Estimated by a model fitted to DFT

Task: estimate the estimated HSE06 result for interstitial W in charge state +3 in HfO2 (Pca21) (polar orthorhombic).
Answer: diffusion barrier 3.1 eV